Machine-learning estimates, not calculations

{"compound": "GaP", "system": "(Vac_P–Sr_Ga) defect complex", "method": "ML-HSE06 hybrid DFT", "binding energy (positive if they attract) (Sr_Ga(-1) + v_P(-1) → Sr_Ga–v_P(-2)) [eV]": 0.95}
{"compound": "ceria (CeO2)", "space_group": "Fm-3m", "system": "(Y_Ce–As_O) defect complex", "method": "estimated HSE06 hybrid DFT", "binding energy (positive if they attract) (As_O(0) + Y_Ce(-1) → As_O–Y_Ce(-1)) [eV]": 0.52}
{"compound": "anatase TiO2", "system": "(Li_i–C_i) defect complex", "method": "ML-predicted HSE06 hybrid DFT", "binding energy (positive if they attract) (between neutral defects) [eV]": 0.47}
{"compound": "2H-MoS2", "space_group": "P63/mmc", "system": "Ga on Mo's site next to interstitial N", "method": "ML-HSE06 hybrid DFT", "binding energy (positive if they attract) (Fermi level at mid-gap) [eV]": 1.34}
{"compound": "CuAu-I ordered InGaAs2", "space_group": "P-4m2", "system": "Ti on In's site next to Zr on In's site, an ordered alloy", "method": "ML-HSE06 hybrid DFT", "binding energy (positive if they attract) (Ti_In(+1) + Zr_In(+1) → Ti_In–Zr_In(+2)) [eV]": -0.27}
{"compound": "α-Al2O3", "space_group": "R-3c", "system": "(Cd_Al–Ca_Al) defect complex", "method": "estimated HSE06 hybrid DFT", "binding energy (positive if they attract) (Ca_Al(+1) + Cd_Al(0) → Ca_Al–Cd_Al(+1)) [eV]": 0.59}
{"compound": "Ge", "system": "(Cr_i–Sn_Ge) defect complex", "method": "ML-predicted HSE06 hybrid DFT", "binding energy (positive if they attract) (Sn_Ge(0) + Cr_i(+1) → Sn_Ge–Cr_i(+1)) [eV]": 0.08}
{"compound": "InGaZnO4", "space_group": "P2/m", "system": "(Se_O–Ge_Zn) defect complex, modeled as an ordered alloy", "method": "ML-predicted HSE06 hybrid DFT", "binding energy (positive if they attract) (between neutral defects) [eV]": -0.06}
{"compound": "AlN", "system": "(Be_Al–As_N) defect complex", "method": "surrogate HSE06 hybrid DFT", "binding energy (positive if they attract) (between neutral defects) [eV]": 1.89}
{"compound": "GaN", "system": "(P_Ga–Cd_Ga) defect complex", "method": "surrogate HSE06 hybrid DFT", "binding energy (positive if they attract) (Fermi level at mid-gap) [eV]": 1.18}
{"compound": "c-In2O3", "system": "(Na_i–C_O) defect complex", "method": "ML-estimated HSE06 hybrid DFT", "binding energy (positive if they attract) (C_O(+2) + Na_i(+1) + 4 e⁻ → C_O–Na_i(-1)) [eV]": 0.07}
{"compound": "MgO", "space_group": "Fm-3m", "system": "N on O's site next to P on O's site", "method": "ML-predicted HSE06 hybrid DFT", "binding energy (positive if they attract) (N_O(0) + P_O(+1) → N_O–P_O(+1)) [eV]": 1.64}
{"compound": "zinc-blende AlAs", "space_group": "F-43m", "system": "Ga on As's site next to a vacancy of Al", "method": "ML-predicted HSE06 hybrid DFT", "binding energy (positive if they attract) (Ga_As(+1) + v_Al(0) → Ga_As–v_Al(+1)) [eV]": 1.85}
{"compound": "Si", "system": "(Zn_Si–Pd_Si) defect complex", "method": "surrogate HSE06 hybrid DFT", "binding energy (positive if they attract) (Pd_Si(0) + Zn_Si(-1) → Pd_Si–Zn_Si(-1)) [eV]": 1.36}
{"compound": "4H-SiC", "space_group": "P63mc", "system": "(H_i–Cu_i) defect complex", "method": "estimated HSE06 hybrid DFT", "binding energy (positive if they attract) (Cu_i(+1) + H_i(-1) → Cu_i–H_i(0)) [eV]": 1.19}
{"compound": "HfZrO4", "space_group": "Pc", "system": "(Fe_i–C_O) defect complex, modeled as an ordered alloy", "method": "ML-predicted HSE06 hybrid DFT", "binding energy (positive if they attract) (C_O(-2) + Fe_i(-2) → C_O–Fe_i(-4)) [eV]": 0.07}
{"compound": "ZnO", "system": "(Vac_Zn–Ba_Zn) defect complex", "method": "estimated HSE06 hybrid DFT", "binding energy (positive if they attract) (Ba_Zn(0) + v_Zn(-2) → Ba_Zn–v_Zn(-2)) [eV]": 0.77}
{"compound": "GaAs", "system": "(H_i–Ni_Ga) defect complex", "method": "ML-HSE06 hybrid DFT", "binding energy (positive if they attract) (Fermi level at the valence band's top) [eV]": 0.7}
{"compound": "monoclinic ZrO2", "system": "(Cl_i–Ca_Zr) defect complex", "method": "surrogate HSE06 hybrid DFT", "binding energy (positive if they attract) (Fermi level at the conduction band's bottom) [eV]": 0.25}
{"compound": "alpha-quartz SiO2", "space_group": "P3221", "system": "Na on Si's site next to interstitial Si", "method": "ML-HSE06 hybrid DFT", "binding energy (positive if they attract) (Na_Si(-3) + Si_i(0) → Na_Si–Si_i(-3)) [eV]": 2.04}
{"compound": "beta-Si3N4", "space_group": "P63/m", "system": "Re on Si's site next to Sb on Si's site", "method": "surrogate HSE06 hybrid DFT", "binding energy (positive if they attract) (Re_Si(+2) + Sb_Si(+1) → Re_Si–Sb_Si(+3)) [eV]": -1.09}
{"compound": "2H-WSe2", "space_group": "P63/mmc", "system": "interstitial Cu next to interstitial H", "method": "ML-predicted HSE06 hybrid DFT", "binding energy (positive if they attract) (Fermi level at the conduction band's bottom) [eV]": 0.6}
{"compound": "InP", "system": "(Mn_i–Ga_P) defect complex", "method": "ML-HSE06 hybrid DFT", "binding energy (positive if they attract) (Ga_P(0) + Mn_i(+2) → Ga_P–Mn_i(+2)) [eV]": 0.8}
{"compound": "cubic Y2O3", "space_group": "Ia-3", "system": "C on O's site next to Ge on Y's site", "method": "ML-predicted HSE06 hybrid DFT", "binding energy (positive if they attract) (C_O(-1) + Ge_Y(+1) → C_O–Ge_Y(0)) [eV]": 2.4}